# Learned estimates of DFT results for possibly hypothetical materials (not first-principles results)

ML-HSE06 + spin-orbit coupling predicts that the In0.9375Ga0.0625As0.375P0.625/InxAl1−xAs (x = 0.25) heterojunction, coherently strained to (001)-oriented GaAs (remark: this method failed a lab check) has an electron barrier from the first layer into the second of 0.55 eV. ML-HSE06 + spin-orbit coupling predicts that the AlxGa1−xN (x = 0.125)/Mg0.25Cd0.125Zn0.625O heterojunction, coherently strained to (0001)-oriented GaN (remark: this method failed a lab check) has an electron barrier from the first layer into the second of -0.53 eV. ML-HSE06 + spin-orbit coupling predicts that the MgxZn1−xO (x = 0.125)/GaN heterojunction, coherently strained to (0001)-oriented AlN (remark: this method failed a lab check) has an electron barrier from the first layer into the second of 0.24 eV. ML-HSE06 + spin-orbit coupling predicts that the Al0.1875Ga0.8125As0.25P0.75/In0.125Al0.625Ga0.25As0.3125Sb0.6875 heterojunction, coherently strained to (001)-oriented In0.375Ga0.625As (remark: this method failed a lab check) has an electron barrier from the first layer into the second of 0.44 eV.